Estimates from a network trained on simulations for materials that may not exist.

[ML-r²SCAN] GaN(0001̄) with a TiNi₂Ga overlayer: energy per unit interface area = 0.92 J m-2
[ML-r²SCAN] Fe on ZnTe(001): energy per unit interface area = 3.39 J m-2
[ML-r²SCAN] AlN(101̄0) with a ZrNi₂Ga overlayer: energy per unit interface area = 1.61 J m-2
[ML-r²SCAN] AlSb(001) with a VSb₂ overlayer: energy per unit interface area = 0.86 J m-2
[ML-r²SCAN] GaP(110) with a Ti₂Pd overlayer: energy per unit interface area = -0.06 J m-2
[ML-r²SCAN] GaP(100) with a Hf₂Ga₃ overlayer: energy per unit interface area = 0.69 J m-2
[ML-r²SCAN] ZnTe(110) with a HfPt₃ overlayer: energy per unit interface area = 1.26 J m-2
[ML-r²SCAN] ZnSe(001) with a Ti₃Pt₅ overlayer: energy per unit interface area = 1.03 J m-2
[ML-r²SCAN] Ge(111) with an YC₂ overlayer: energy per unit interface area = -0.14 J m-2
[ML-r²SCAN] α-Ga₂O₃(112̄0) with an YIn₃ overlayer: energy per unit interface area = -3.03 J m-2
[ML-r²SCAN] TaS2 on AlGaN2(0001): energy per unit interface area = 0.68 J m-2
[ML-r²SCAN] InAlP₂(001) with a Lu overlayer: energy per unit interface area = -2.74 J m-2
[ML-r²SCAN] YCu2 on GaN(10-10): energy per unit interface area = 0.01 J m-2
[ML-r²SCAN] β-Ga₂O₃(001) with a MgY overlayer: energy per unit interface area = -5.69 J m-2
[ML-r²SCAN] ZnO(101̄0) with a TiPt₈ overlayer: energy per unit interface area = 0.96 J m-2
[ML-r²SCAN] ErH2 on AlGaN2(10-10): energy per unit interface area = 0.57 J m-2
[ML-r²SCAN] SiGe(110) with a Ti₂AlC overlayer: energy per unit interface area = -0.17 J m-2
[ML-r²SCAN] Er3Si5 on GaN(000-1): energy per unit interface area = 0.05 J m-2
[ML-r²SCAN] IrO2 on Ga2AsP(001): energy per unit interface area = -1.63 J m-2
[ML-r²SCAN] GaN(101̄0) with a TiCu₂Al overlayer: energy per unit interface area = 0.76 J m-2
[ML-r²SCAN] AlGaN₂(0001) with a NiSi₂ overlayer: energy per unit interface area = 1.16 J m-2
[ML-r²SCAN] BP(110) with a Nb₃In overlayer: energy per unit interface area = 0.98 J m-2
[ML-r²SCAN] O-terminated diamond(100) with a HfMo₂ overlayer: energy per unit interface area = -4.19 J m-2
[ML-r²SCAN] AlGaN₂(0001̄) with a SrGe overlayer: energy per unit interface area = 1.41 J m-2
[ML-r²SCAN] Er3Si5 on BP(110): energy per unit interface area = 0.76 J m-2
[ML-r²SCAN] BAs(001) with a Pt₃Si overlayer: energy per unit interface area = 0.47 J m-2
[ML-r²SCAN] GaN(0001) with an OsO₂ overlayer: energy per unit interface area = -1.28 J m-2
[ML-r²SCAN] AlN(101̄0) with a Ca₂N overlayer: energy per unit interface area = 1.33 J m-2
[ML-r²SCAN] CdS(0001) with a ScRe₂ overlayer: energy per unit interface area = -0.76 J m-2
[ML-r²SCAN] GaAs(110) with an Er₅Si₃ overlayer: energy per unit interface area = -0.93 J m-2
[ML-r²SCAN] AlN(0001) with a Zr₂Rh overlayer: energy per unit interface area = 1.37 J m-2
[ML-r²SCAN] Au2Ga on GaAs(110): energy per unit interface area = 0.56 J m-2